{"compound": "C7H7IN2O", "space_group": "C2/c", "system": "oxygen vacancy (VO)", "method": "ML-r2SCAN with HSE06 band edges", "remark": "further charges may be stable", "transition level ε(0/+) measured from the VBM [eV]": 0.33}
{"compound": "magnesium vanadium oxide (Mg2V2O7)", "space_group": "P21/c", "system": "molybdenum on the vanadium site (Mo_V)", "method": "ML-DD-RSH-CAM", "remark": "further charges may be stable", "transition level ε(0/+) measured from the VBM [eV]": 4.54}
{"compound": "potassium magnesium oxide (KMgO)", "space_group": "Pnma", "system": "native potassium interstitial (K_i)", "method": "ML-hybrid DFT (HSE06)", "remark": "further charges may be stable", "transition level ε(0/+) measured from the VBM [eV]": 1.31}
{"compound": "magnesium germanide (Mg2Ge)", "space_group": "Fm-3m", "system": "antimony on the germanium site (SbGe)", "method": "ML-r2SCAN with HSE06 band edges", "remark": "further charges may be stable", "transition level ε(0/+) measured from the VBM [eV]": 0.52}
{"compound": "rubidium cadmium oxide (Rb2CdO2)", "space_group": "Pbcn", "system": "fluorine on the oxygen site (FO)", "method": "ML-hybrid DFT (HSE06)", "remark": "further charges may be stable", "transition level ε(0/+) measured from the VBM [eV]": 2.54}
{"compound": "ordered TiPtSn0.5Si0.5", "space_group": "Pm", "system": "aluminum on the silicon site (AlSi)", "method": "ML-r2SCAN with HSE06 band edges", "remark": "further charges may be stable", "transition level ε(0/+) measured from the VBM [eV]": 0.04}
{"compound": "scandium fluoride (ScF3)", "space_group": "P-31c", "system": "native fluorine interstitial (F_i)", "method": "ML-r2SCAN with HSE06 band edges", "remark": "further charges may be stable", "transition level ε(0/+) measured from the VBM [eV]": 1.23}
{"compound": "Cl2 Nb1 Se2", "space_group": "P-1", "system": "interstitial hydrogen atom (H_i)", "method": "ML-hybrid DFT (HSE06)", "remark": "further charges may be stable", "transition level ε(0/+) measured from the VBM [eV]": 0.40}
{"compound": "Ba2 O6 Sb1 Y1", "space_group": "Fm-3m", "system": "iron on the antimony site (FeSb)", "method": "ML-r2SCAN with HSE06 band edges", "remark": "further charges may be stable", "transition level ε(0/+) measured from the VBM [eV]": 0.85}
{"compound": "magnesium tin chloride (Mg3SnCl8)", "space_group": "R-3m", "system": "chlorine vacancy (VCl)", "method": "ML-r2SCAN+rVV10 with HSE06 band edges", "remark": "further charges may be stable", "transition level ε(0/+) measured from the VBM [eV]": 2.73}
{"compound": "ordered GaSb0.5P0.5", "space_group": "Pna21", "system": "native gallium interstitial (Ga_i)", "method": "ML-hybrid DFT (HSE06)", "remark": "further charges may be stable", "transition level ε(0/+) measured from the VBM [eV]": 1.44}
{"compound": "zinc beryllium oxide (Zn2BeO3)", "space_group": "Imm2", "system": "aluminum on the zinc site (AlZn)", "method": "ML-DD-RSH-CAM", "remark": "further charges may be stable", "transition level ε(0/+) measured from the VBM [eV]": 5.17}
{"compound": "BeIn2O4", "space_group": "Fd-3m", "system": "In on Be's site", "method": "ML-hybrid DFT (HSE06)", "remark": "further charges may be stable", "transition level ε(0/+) measured from the VBM [eV]": 3.53}
{"compound": "ZnGeO3", "space_group": "Pmma", "system": "O vacancy", "method": "ML-DD-RSH-CAM", "remark": "further charges may be stable", "transition level ε(0/+) measured from the VBM [eV]": 3.80}
{"compound": "indium selenide (InSe)", "space_group": "R3m", "system": "bromine on the selenium site (BrSe)", "method": "ML-r2SCAN+rVV10 with HSE06 band edges", "remark": "further charges may be stable", "transition level ε(0/+) measured from the VBM [eV]": 1.15}
{"compound": "Lu5Y11O24", "space_group": "P1", "system": "interstitial O", "method": "ML-DD-RSH-CAM", "remark": "further charges may be stable", "transition level ε(0/+) measured from the VBM [eV]": 1.62}
{"compound": "Mn2MoO4", "space_group": "P-1", "system": "P on O's site", "method": "ML-r2SCAN with HSE06 band edges", "remark": "further charges may be stable", "transition level ε(0/+) measured from the VBM [eV]": 0.58}
{"compound": "Ca1 N2 Si1", "space_group": "Pbca", "system": "antisite silicon on the nitrogen sublattice (SiN)", "method": "ML-hybrid DFT (HSE06)", "remark": "further charges may be stable", "transition level ε(0/+) measured from the VBM [eV]": 1.71}
{"compound": "As3 B1 Ca3", "space_group": "P4/mmm", "system": "native arsenic interstitial (As_i)", "method": "ML-hybrid DFT (HSE06)", "remark": "further charges may be stable", "transition level ε(0/+) measured from the VBM [eV]": 0.32}
{"compound": "As2S3", "space_group": "P-1", "system": "Br on S's site", "method": "ML-r2SCAN+rVV10 with HSE06 band edges", "remark": "further charges may be stable", "transition level ε(0/+) measured from the VBM [eV]": 1.19}
{"compound": "BeCdGe2As4", "space_group": "I-4", "system": "Ge on Cd's site", "method": "ML-r2SCAN+rVV10 with HSE06 band edges", "remark": "further charges may be stable", "transition level ε(0/+) measured from the VBM [eV]": 0.84}
{"compound": "CaSeO4", "space_group": "I41/a", "system": "interstitial Li", "method": "ML-r2SCAN with HSE06 band edges", "remark": "further charges may be stable", "transition level ε(0/+) measured from the VBM [eV]": 4.38}
{"compound": "MoO3", "space_group": "P21/m", "system": "interstitial Li", "method": "ML-r2SCAN+rVV10 with HSE06 band edges", "remark": "further charges may be stable", "transition level ε(0/+) measured from the VBM [eV]": 2.82}
{"compound": "HgAlAsSe", "space_group": "R3m", "system": "As vacancy", "method": "ML-hybrid DFT (HSE06)", "remark": "further charges may be stable", "transition level ε(0/+) measured from the VBM [eV]": 0.79}